Values estimated by a neural network for known or invented materials

| Compound | Space group | Functional | Remark | Result |
|---|---|---|---|---|
| GaZnCuSe3 | #24 | ML-DFT-r2SCAN | - | estimated band-gap energy 0.7 eV |
| AlCdSbTe | #160 | ML-DFT-HSE06 | - | estimated band-gap energy 1.8 eV |
| a-SiO2/a-HfO2 heterostructure with a ternary oxide interlayer of 50 cation% Sn and 50 cation% Zr at a cation sheet density of 10.9×10¹⁴ cm⁻² | - | ML-DFT-r2SCAN | a learned potential made the glass; this method failed a lab check; the HfO2 is largely crystalline | ΔVth -0.10 V |
| CsNpTaO6 | Imma | ML-DFT-r2SCAN | - | hole mass 24 m₀ |